Estimates, from a fitted model

For each compound: ML-estimated band gap energy [electronvolts]; ML-estimated Young's modulus [GPa]; ML-estimated Debye characteristic temperature [K]
Ba0.82Hg0.18S | 2.9 59 211
Gd2Hf2S2O5 | 3.4 176 375
Hf2In3Ag3Te10 | 0.8 34.6 146
Cs0.2K0.8MgH3 | 4.4 58 454
InAg1.4Na0.35Sb5.75Se11 | 1.0 36.7 174
Ba(NSiS)2 (P-1) | 4.1 91 360
Cs2Li2TiS4 | 3.1 29.1 213
Zr3Na14Rb2O14 | 4.2 80 425
Cs2HfCl1.8Br4.2 | 4.3 18.5 128
SmBiTeSeO | 0.31 67 187
CaMg0.97Sr0.03Si | 0.71 92 471
TlAlS3 | 2.3 31.4 192
ZnBi2Se4 | 0.79 46.1 176
Sn0.92Al0.08O2 | 4.0 257 552
BaCu2Ge0.28Sn0.72Se4 (P31) | 1.6 54 222
Co0.96Fe0.04O | 2.8 169 497